These calculated values have been blurred a little, so none is exact

{"formula": "α-quartz SiO2", "sg": "P3221", "case": "F on O's site next to interstitial H", "xc": "approximate HSE", "trap level E_t − E_v (+2/0) [eV]": 2.89}
{"formula": "theta-aluminum oxide", "case": "Mg on the Al site (Mg(Al))", "xc": "approximate HSE", "trap level E_t − E_v (0/-1) [eV]": 0.89}